Machine-learning estimates for possibly hypothetical materials (not first-principles results):

At the ML-r2SCAN with HSE06 band edges level, a vacant O site in triclinic CuSb6O16S2 (P-1) (remark: further charges may be stable) shows an E(0/+) - E_VBM of 1.57 eV.
According to ML-r2SCAN with HSE06 band edges, Eu substituting for Pb in trigonal BaPb2B2O6 (P-3) (remark: further charges may be stable) has an E(0/+) - E_VBM of 2.18 eV.
According to ML-r2SCAN+rVV10 with HSE06 band edges, N on S's site in ScIn5S9 (P63cm) (remark: further charges may be stable) has an E(0/+) - E_VBM of 0.42 eV.
At the ML-DD-RSH-CAM level, a vacant O site in orthorhombic SnMg2O3 (Cmc21) (remark: further charges may be stable) shows an E(0/+) - E_VBM of 1.96 eV.
According to ML-HSE06, La on Ag's site in Ag2O3 (Fdd2) (remark: further charges may be stable) has an E(0/+) - E_VBM of 0.86 eV.
At the ML-HSE06 level, Si substituting for Al in tetragonal AlGaAg2S4 (I-4) (remark: further charges may be stable) shows an E(0/+) - E_VBM of 2.65 eV.
At the ML-r2SCAN with HSE06 band edges level, Ga substituting for N in orthorhombic Ta3N5 (Cmcm) (remark: further charges may be stable) shows an E(0/+) - E_VBM of 2.09 eV.
At the ML-HSE06 level, Si vacancy in TiSiPo2O8 (P-3c1) (remark: further charges may be stable) shows an E(0/+) - E_VBM of 0.58 eV.
According to ML-r2SCAN with HSE06 band edges, P substituting for Si in monoclinic Bi2Si2O7 (C2/m) (remark: further charges may be stable) has an E(0/+) - E_VBM of 2.88 eV.
At the ML-HSE06 level, F substituting for S in tetragonal In2AgAsS2 (I-4m2) (remark: further charges may be stable) shows an E(0/+) - E_VBM of 0.79 eV.
According to ML-r2SCAN with HSE06 band edges, a vacant Cr site in monoclinic Cr2GaKO8 (C2/m) (remark: further charges may be stable) has an E(0/+) - E_VBM of 2.89 eV.
According to ML-r2SCAN+rVV10 with HSE06 band edges, Ru on Zn's site in Zn3BeTe4 (I-42m) (remark: further charges may be stable) has an E(0/+) - E_VBM of 0.32 eV.
At the ML-DD-RSH-CAM level, Sc substituting for Mg in rhombohedral MgCO3 (R-3c) (remark: further charges may be stable) shows an E(0/+) - E_VBM of 7.53 eV.
At the ML-r2SCAN with HSE06 band edges level, Mg substituting for Al in hexagonal AlN (P63mc) (remark: further charges may be stable) shows an E(0/+) - E_VBM of 0.17 eV.
At the ML-HSE06 level, Zr on Sc's site in ScVO4 (I41/amd) (remark: further charges may be stable) shows an E(0/+) - E_VBM of 3.56 eV.
According to ML-r2SCAN with HSE06 band edges, Y substituting for Zn in trigonal Zn2SeS (P3m1) (remark: further charges may be stable) has an E(0/+) - E_VBM of 2.61 eV.
According to ML-HSE06, Cr substituting for In in tetragonal AlInAg2Se4 (I-4) (remark: further charges may be stable) has an E(0/+) - E_VBM of 0.07 eV.
At the ML-DD-RSH-CAM level, La on Ca's site in CaF2 (Fm-3m) (remark: further charges may be stable) shows an E(0/+) - E_VBM of 8.97 eV.
At the ML-HSE06 level, Al substituting for Zn in tetragonal ZnMgS2 (P-4m2) (remark: further charges may be stable) shows an E(0/+) - E_VBM of 3.78 eV.
At the ML-HSE06 level, S substituting for N in rhombohedral Ag3NSeO3 (R3c) (remark: further charges may be stable) shows an E(0/+) - E_VBM of 1.10 eV.
At the ML-HSE06 level, F substituting for O in orthorhombic In2Ba2O5 (Ima2) (remark: further charges may be stable) shows an E(0/+) - E_VBM of 2.15 eV.
At the ML-HSE06 level, Ti substituting for Rb in orthorhombic VAg2RbS4 (Cmc21) (remark: further charges may be stable) shows an E(0/+) - E_VBM of 0.94 eV.
According to ML-r2SCAN+rVV10 with HSE06 band edges, interstitial S in tetragonal CuBaPS4 (I-4) (remark: further charges may be stable) has an E(0/+) - E_VBM of 0.43 eV.
According to ML-r2SCAN+rVV10 with HSE06 band edges, interstitial Se in Al2Se3 (Imm2) (remark: further charges may be stable) has an E(0/+) - E_VBM of 0.47 eV.